- melt-quenched amorphous Si22As10Sb15Te53: an ML model of a learned potential density (d) 4.84 g/cm3
- melt-quenched amorphous Al5Te88Se7: an ML model of a learned potential density (d) 5.62 g/cm3